Estimated by a model fitted to DFT

| Crystal | Method | Remark | Result |
|---|---|---|---|
| 4H SiC (0001)A/rhombohedral NiBr2 (0001) interface | estimated r2SCAN+rVV10 | - | work of interfacial separation 0.4 J/m² |
| P4/nmm TaMoN(001) on Fm-3m BaSe(100) | estimated r2SCAN+rVV10 | this method failed a lab check: work of separation | work of interfacial separation 0.7 J/m² |
| fcc Cu (111)/B2 TbMg (100) interface | estimated r2SCAN+rVV10 | - | work of interfacial separation 2.7 J/m² |
| Ce (111)/Ta2Si (101) (CuAl2 structure) interface | estimated r2SCAN+rVV10 | this method has passed no lab check, and failed one on pairs that react | work of separation (WoS) 3.2 J/m² |
| cubic LiBr (110)/orthorhombic AlGaN2 (100) [wurtzite (11-20)] interface | estimated r2SCAN+rVV10 | - | work of interfacial separation 0.8 J/m² |
| tetragonal PdHg (111)/orthorhombic FeAl3Si2 (001) interface | estimated r2SCAN+rVV10 | - | work of interfacial separation 3.5 J/m² |
| hexagonal TaB2 (10-11)/cubic LaPd3 (110) interface | estimated r2SCAN+rVV10 | - | work of interfacial separation 3 J/m² |
| rock-salt InTe (111)/cubic VH2 (111) interface | estimated r2SCAN+rVV10 | - | work of interfacial separation 0.9 J/m² |
| orthorhombic TiSi (001)/bcc Ta (110) interface | estimated r2SCAN+rVV10 | - | work of interfacial separation 3.8 J/m² |
| trigonal Ti6O (0001)/rhombohedral Ba3Nb2O8 (0001) interface | estimated r2SCAN+rVV10 | this method failed a lab check: work of separation | work of interfacial separation 1.2 J/m² |
| cubic Pd3Sn (100)/tetragonal TmOI (001) interface | estimated r2SCAN+rVV10 | this method failed a lab check: work of separation | work of interfacial separation 1 J/m² |
| P63/mmc Hf(10-11) on Fm-3m PtIn2(110) | estimated r2SCAN+rVV10 | - | work of interfacial separation 3 J/m² |
| F-43m ErAuSn(110) on P-3m1 ZrS2(0001) | estimated r2SCAN+rVV10 | - | work of interfacial separation 1.2 J/m² |
| P4/mmm CuAu(101) on Pm-3m ThRh3(100) | estimated r2SCAN+rVV10 | - | work of interfacial separation 3.3 J/m² |
| rocksaline MgMoN2 (0001)/olivine-type Ca2GeO4 (010) interface | estimated r2SCAN+rVV10 | - | work of interfacial separation 2.2 J/m² |
| monoclinic Ta2O5 (100)/rhombohedral Sb2Te2Se (0001) interface | estimated r2SCAN+rVV10 | - | work of interfacial separation 0.3 J/m² |